ML estimates for known or invented materials (not first-principles results):

Crystal  Space group  System  Method  Result
LaOs2 on InGaP2(001)  -  -  ML-DFT-r2SCAN  interface energy E_int -1.48 J/m²
Ti4NP2  P-62m  N and P on each other's sites, charge: 0  ML-DFT-r2SCAN  formation energy of a close antisite pair 2.65 eV